# Values estimated by a neural network (not calculations)

compound  theory  remark  work of separation [J/m^2]
orthorhombic Ag2SiO3(001) deposited on tetragonal TaO2(100), fit 3  ML-r²SCAN+rVV10  this method failed a lab check  2.01
cubic TaC(100) deposited on β-Mo2N(100)  ML-r²SCAN+rVV10  this method failed a lab check  3.78
tetragonal BaHI(001) deposited on α-V3S(110)  ML-r²SCAN+rVV10  this method failed a lab check  0.63
CsCl-type NdZn(100) deposited on hexagonal NbSe2(0001), fit 2  ML-r²SCAN+rVV10  this method failed a lab check  2.65
L12 ScRh3(111) deposited on hexagonal Co(10-10)  ML-r²SCAN+rVV10  this method failed a lab check  4.37
tetragonal NiSi3P4(102) deposited on cubic BaO(100)  ML-r²SCAN+rVV10  this method failed a lab check  0.91
I-42m Cu2CdSnTe4(001) on P21/c SrNb2O6(101)  ML-r²SCAN+rVV10  this method failed a lab check  0.42
CsCl-type TmTl(100) deposited on cubic CsBr(110)  ML-r²SCAN+rVV10  this method failed a lab check  0.49
tetragonal NbAs(103) deposited on hexagonal WSe2(0001)  ML-r²SCAN+rVV10  this method failed a lab check  0.37
fcc Pt(100) deposited on fcc Pt(100)  ML-r²SCAN+rVV10  this method failed a lab check  4.99
hexagonal Sc5Ge3(10-10) deposited on tetragonal MoO2(001)  ML-r²SCAN+rVV10  this method failed a lab check  3.66
tetragonal Zr5Te4(110) deposited on orthorhombic Sr2SnS4(010)  ML-r²SCAN+rVV10  this method failed a lab check  0.69